Estimates, from a fitted model

Columns: ML-estimated band gap [eV]; ML-estimated rigidity modulus [GPa]; ML-estimated thermal conductivity κ [W/(m K)]; ML-estimated formation enthalpy [eV/atom]
Tl3Nb0.1Ta0.9S4 2.2 7.3 0.402 -0.71
Ba2MnZnNiSe5 1.1 22.9 0.82 -1.32
As4S15Sn9 (R3m) 1.3 17.0 1.01 -0.43
Rb2In2SnSe6 2.0 10.5 0.65 -0.89
Bi5Ho2H21 2.0 13.8 2.06 0.05
Ta0.92Nb0.08O2F (Pm-3m) 4.0 65 4.18 -3.18
CdSnSrSe4 2.1 16.4 0.72 -1.03
ErScBa2O5 4.7 54 1.70 -3.53
Bi1.99Sb0.01Te3 0.17 18.4 1.53 -0.16
TaCa2N3 2.7 55 4.85 -1.42
Li2TeMo2O9 3.6 23.6 1.51 -1.95
BiSnTe3 0.17 16.4 0.62 -0.23
Al2Fe3Ge3 0.18 77 3.90 -0.22
Zr0.96Ru0.04SiO4 5.2 104 10.8 -3.46
Sr0.8Ba1.2Mn3As2O2 0.8 39.2 2.10 -1.59
InMg4As2.2Br3.8 2.3 18.3 1.82 -1.22
Cs4Te(PbI4)3 1.5 6.6 0.228 -1.01
CrCu2(ON)2 1.6 27.6 2.75 -0.64
Ba5B4SeO14 (P4/mnc) 4.2 28.7 1.89 -2.84
TaRbS3 1.1 15.6 0.96 -1.28
Zr0.25Sn0.75S3 (P21/m) 1.8 19.0 1.71 -0.69
Rb2SiAg2O4 3.0 14.7 0.93 -1.74
AsSe7BrF6 2.2 7.6 0.75 -0.97
CdNb3Ca2RbO11 3.6 54 1.35 -2.84